Machine-learning estimates, not calculations

{"compound": "P6_422 TaSi2(0001)/C2/m Ni3Sn4(20-1) junction", "method": "estimated r²SCAN+rVV10", "W_sep [J/m²]": 2.81}
{"compound": "P6_3/mmc Ti3AlC2(0001)/Pnma IrSi(010) junction", "method": "estimated r²SCAN+rVV10", "W_sep [J/m²]": 4.9}
{"compound": "Pm-3m HoMg(100)/Pna2_1 CdP2(100) junction", "method": "estimated r²SCAN+rVV10", "remark": "this method failed a lab check: work of separation", "W_sep [J/m²]": 2.41}
{"compound": "Pm-3n V3Si(110)/Immm Ti3B4(001) junction", "method": "estimated r²SCAN+rVV10", "W_sep [J/m²]": 4.54}
{"compound": "Fm-3m Ir2P(111)/Fm-3m BaF2(111) junction", "method": "estimated r²SCAN+rVV10", "remark": "this method failed a lab check: work of separation", "W_sep [J/m²]": 0.44}
{"compound": "I4/mmm TiH2(101)/P2_13 CoSi(111) junction", "method": "estimated r²SCAN+rVV10", "W_sep [J/m²]": 3.29}
{"compound": "Pm-3m CsAu(110) on I4/mmm La2O2Te(103)", "method": "estimated r²SCAN+rVV10", "W_sep [J/m²]": 0.56}
{"compound": "P4/mbm V3B2(110)/Pm-3m NbIr3(100) junction", "method": "estimated r²SCAN+rVV10", "W_sep [J/m²]": 6.03}